Approximate values: calculated results with some random noise added.

For interstitial vanadium diffusion in corundum alumina (+2 charge state, unpaired electrons: 3), the upper limit of the migration energy for three-dimensional diffusion expected from approximate r²SCAN is about 3.89 eV.
For reference, the approximate r²SCAN partition energy ΔE_part (Si0.75Ge0.25 − Si) for interstitial Na at the Si0.75Ge0.25/Si(001) interface (1.69 x 10^14 cm^-2) (remark: the alloy is an ordered stand-in) is -0.15 eV.
Approximate r²SCAN puts the lowest calculated energy vs. the NN pair (charge -2, separation 4.52 Å) for Ga on Si's site next to Ga on Si's site in diamond cubic Si (Fd-3m) at about -0.3 eV.
For a system consisting of cubic ScPt3(111) on rhombohedral Bi2Te2S(0001) (remark: this method failed a lab check: work of separation), the approximate r2SCAN+rVV10 interfacial work of separation is 1.01 J/m2.
Turning to an YOI/GaSe heterobilayer (remark: this method failed a lab check: barrier for holes), the approximate r2SCAN+rVV10 with HSE06 band edges valence-band edge of GaSe above that of YOI amounts to 0.7 eV.
[approximate HSE06+SOC] The change in electron Schottky barrier height for As for Si in plane 2 (site 3, with 1 Ti, 3 Ge and 1 Si as neighbours) at a contact of amorphous Ti0.33(Si,Ge)0.67 on Si0.5Ge0.5, sample 4 is -0.32 eV.
The value we adopt for the approximate HSE06+SOC conduction-band edge of Al0.9375Ga0.0625As above that of Al0.375Ga0.625As of the junction between AlxGa1−xAs (x = 0.375) and AlxGa1−xAs (x = 0.9375) on a (001) Al0.375Ga0.625As substrate is -0.17 eV.
In the approximate r2SCAN+rVV10 with HSE06 band edges description of hexagonal GaN(11-20) with an orthorhombic CaMnO3(010) overlayer, the valence-band edge of CaMnO3 above that of GaN is about -0.7 eV.
System: I4/mmm Y2BiO2(101) on P-3m1 MgAl2C2(0001) (remark: this method failed a lab check: a barrier's change between two metals on one substrate); functional: approximate r2SCAN+rVV10 with HSE06 band edges; Schottky barrier height for electrons: 1.29 eV.
The approximate r²SCAN upper limit of the migration energy for three-dimensional diffusion for Pd_i migration in orthorhombic yttrium fluoride (+2 charge state, unpaired electrons: 2) (remark: If the spin changes on the way, to 0 unpaired electrons, the barrier in HSE06 could be as low as 1.63 eV) is about 2.2 eV.
Question: For the complex formed by N on the O site and F on the O site in polar orthorhombic hafnium oxide (Pca21) (remark: the host may rearrange around F_O–N_O(+6); F_O–N_O(+6) may not be converged; F_O–N_O(+5) may not be converged), what is the (+6/+5) transition level above the valence band in approximate PBE0? Answer: about 1.44 eV.
Here the binding energy E_b (positive means attraction) for neutral defects for the complex formed by N on the O site and Cl on the O site in monoclinic zirconia (P21/c) is given by approximate HSE as 3.4 eV.
The entry for the InAs/GaSb(001) heterojunction with an interfacial Zn_Ga defect (1.33 x 10^14 cm^-2) records the approximate r²SCAN interface segregation energy with respect to a bulk-like site in GaSb as -0.07 eV.
Using approximate dielectric-dependent hybrid+SOC, we find that the conduction-band edge of SrZr0.5Hf0.5O3 above that of Sr0.5Pb0.5HfO3 for the junction between SrxPb1−xHfO3 (x = 0.5) and SrZrxHf1−xO3 (x = 0.5) on a (001) SrZr0.5Hf0.5O3 substrate (remark: this method failed a lab check: barrier for electrons) is 0.44 eV.
